Output of a DFT surrogate for possibly hypothetical materials (not first-principles results):

With ML-r²SCAN, we obtain for La₂Re₃B₇ (space group Pcca, No. 54) a ΔH_f of -0.48 eV/atom. Calculations on CsK₂AgF₆ (space group P2₁/c, No. 14) with ML-r²SCAN yield a ΔH_f of -2.32 eV/atom.